LaS2 [Pnma], P on S's site by ML-HSE (remark: further charges may be stable) -> (1+/0) CTL above the VBM 0.27 eV
Cs2LiAl3F12 [R-3m, rhombohedral], B_F center by ML-HSE (remark: further charges may be stable) -> (1+/0) CTL above the VBM 4.89 eV